{"formula": "Ag3AsS4 (silver thioarsenate)", "sg": "Pmn2_1, #31", "case": "N_S, at the allowed chemical potentials that minimize its formation energy", "xc": "ML-r2SCAN with HSE06 band edges", "remark": "further charges may be stable", "formation energy ΔE_f with the Fermi level at the center of the bandgap [eV]": 3.4}
{"formula": "CsInSb2As2", "sg": "C2, #5", "case": "Te_Sb, at the allowed chemical potentials that minimize its formation energy", "xc": "ML-r2SCAN+rVV10 with HSE06 band edges", "remark": "further charges may be stable", "formation energy ΔE_f with the Fermi level at the center of the bandgap [eV]": 0.9}